# Values estimated by a neural network for real and hypothetical materials

ML-r²SCAN+rVV10 predicts that Fdd2 Sr3As4(010) on Pm-3m SrTiO3(100) (remark: this method failed a lab check) has a work of separation of 1.08 J m⁻².

ML-r2SCAN predicts that a-La₂O₃–SiO₂–Al₂O₃–Sc₂O₃ (44.4 mol% La₂O₃, 41.3 mol% SiO₂, 8.7 mol% Al₂O₃, 5.6 mol% Sc₂O₃) (remark: a learned potential made the glass) has an energy of formation per atom of -3.47 eV atom⁻¹.